Properties predicted by machine learning for real and hypothetical materials:

We ran ML-r2SCAN and r2SCAN+rVV10 on orthorhombic GaCuCrF₆ (space group Pma2, #28) and found that its static dielectric constant is 7. We ran ML-r2SCAN meta-GGA on orthorhombic CaO₂H₂ (space group Pnma, #62) and found that its static dielectric constant is 9. We ran ML-HSE06 hybrid DFT on trigonal InSiS₃ (space group P-31m, #162) and found that its static dielectric constant is 11. When monoclinic TiFeLaInTe₆ (space group Pc, #7) is calculated with ML-r2SCAN+U, with HSE06's ε∞, the static dielectric constant is 24. We ran ML-r2SCAN and HSE06 on monoclinic LiCaF₅ (space group C2/c, #15) and found that its static dielectric constant is 9. We ran ML-r2SCAN and r2SCAN+rVV10 on ZnGa2TeS3 (space group P2/m) and found that its static dielectric constant is 9. We ran ML-HSEsol on rhombohedral FeV₂MgO₇ (space group R3c, #161) and found that its static dielectric constant is 11. We ran ML-HSE06 hybrid DFT on monoclinic TaAlO₄ (space group C2/m, #12) and found that its static dielectric constant is 11. When trigonal Nb₂SrRa₃O₉ (space group P-3m1, #164) is calculated with ML-r2SCAN meta-GGA, the static dielectric constant is 64. We ran ML-r2SCAN and r2SCAN+rVV10 on monoclinic NbSCl₃ (space group P2/c, #13) and found that its static dielectric constant is 6.0. When Mn5SnO8 (space group P1) is calculated with ML-r2SCAN meta-GGA, the static dielectric constant is 15. We ran ML-r2SCAN meta-GGA on monoclinic AuScLiS₃ (space group Pm, #6) and found that its static dielectric constant is 18. When Nb2VO4 (space group P1) is calculated with ML-HSE06 hybrid DFT, the static dielectric constant is 16. We ran ML-r2SCAN meta-GGA on monoclinic Ca₂Se₂O₃·H₂O (space group C2/m, #12) and found that its static dielectric constant is 9. We ran ML-r2SCAN and r2SCAN+rVV10 on tetragonal Zn₂HgMgSe₄ (space group I-42m, #121) and found that its static dielectric constant is 11. When tetragonal AlNbBa₂O₆ (space group I4/m, #87) is calculated with ML-r2SCAN+U and HSE06, the static dielectric constant is 28.